Machine-learning estimates (not simulated directly).

Compound	Space group	Case	Method	Remark	Result
HgGaBr4	No. 2	-	ML-r2SCAN+rVV10	-	hole mass 3.2 m0
Y3RhAs3Sn2	No. 189	-	ML-r²SCAN	-	estimated band gap 0.0 eV
Sr3Ge8SbAu24	No. 123	-	ML-r²SCAN	-	Drude plasma frequency 4.1 eV
Al0.6875Ga0.3125As0.375P0.625/In0.25Al0.75As interface grown on GaAs(001)	-	-	ML-HSE06 + spin-orbit coupling	this method failed a lab check	valence band offset Ev(Al0.6875Ga0.3125As0.375P0.625) − Ev(In0.25Al0.75As) -0.3 eV
Rb5Ge2Se5	P-1	-	ML-HSE06	-	estimated band gap 2.2 eV
Fe3O4 (triiron tetraoxide)	P21/m, No. 11	iron-site cerium	ML-r2SCAN with HSE06 band edges	further charges may be stable	(1+/0) donor level above the valence band 1.3 eV
Er3In2BiO9	No. 15	-	ML-r²SCAN	4f levels left out	estimated band gap 3.0 eV
LiHoF4	No. 11	-	ML-r2SCAN+U, with HSE06's ε∞	-	static k value 7
AgCuPSe2	No. 14	-	an ML model of a calculation of effective masses (r2SCAN on HSE06's structure, without spin-orbit coupling)	-	mean hole effective mass mh* 1.0 m0
Lu2Au4GeP3 (103)	No. 99	-	an ML model of the study of adsorption in HSE06+D4 (starting from r2SCAN+rVV10's structures)	-	energy of adsorption of sulfur from D4-corrected HSE06 -1.4 eV
TaFe2Pd9	P4/mmm	-	ML-r2SCAN, quasi-harmonic to first order	-	direction-averaged linear expansion coefficient αL(300 K) computed with the r2SCAN functional 11 ppm/K
Nd2(HPO3)3·H2O	P21/c	interstitial Nd	ML-r2SCAN with HSE06 band edges	further charges may be stable; 4f levels left out	(1+/0) donor level above the valence band 5.2 eV